Crystal, Space group, System, Theory, Remark, Result
InₓAl₁₋ₓAs (x = 0.625)/In₀.₃₁₂₅Ga₀.₆₈₇₅As₀.₅Sb₀.₅ interface on a (001) InP substrate, -, -, ML-HSE06 + spin-orbit coupling, this method failed a lab check, electron barrier from the first layer into the second 0.00 eV
1L GaTe/ZrN (100) interface, -, -, ML-r²SCAN+rVV10, -, unrelaxed work of separation 1.00 J/m²
Cd₇SnP₁₆, P1, phosphorus monovacancy (V_{P}), ML-DD-RSH-CAM, further charges may be stable, transition level above valence band (+1/0) 1.01 eV
yttrium oxychloride (YOCl), P4/nmm, -, ML-r²SCAN+rVV10, -, hole mass 1.87 m_e
amorphous As18Al6Se76, -, -, ML-r²SCAN+rVV10, a learned potential made the glass, density 4.25 g/cm³
Tl₃AlSe₂S(1 1 0) slab, P4̄3m, -, ML-r²SCAN+rVV10, -, surface energy 0.28 J/m²
a-La₀.₇Sc₀.₃O₁.₅/GaN, -, -, ML-r²SCAN with hybrid band edges, a learned potential made the glass; this method failed a lab check, electron barrier 1.74 eV
Li₂GeTe₂Se, Cmc2₁, -, "ML-HSE06 with spin-orbit coupling where it matters, averaged at 300 K, over all directions", -, mean hole mass in HSE06 0.74 mₑ
LaCu₂Al₁₀(1 0 1) slab, Fmmm, -, ML-r2SCAN, -, surface energy 0.99 J/m²
R-3m KErS2(0001) on Aea2 Si2CN4(100), -, -, ML-r²SCAN+rVV10, this method failed a lab check, work of separation 0.23 J/m²
cubic Laves phase GdNi₂, -, -, "ML-r²SCAN, quasi-harmonic to first order", -, mean linear thermal expansion at 300 K by r2SCAN 12.3 10⁻⁶/K
Mn₂Ni(0 0 1) slab, Immm, -, ML-RPBE, -, adsorption energy of O by RPBE -1.05 eV